# Approximate values from a learned model (not first-principles results)

## Mg₂FeGaO₅ (Pnma, orthorhombic)
ML-r²SCAN+U shifted to the HSE06 gap results
direct-transition absorption coefficient α(589 nm): 0.0 per μm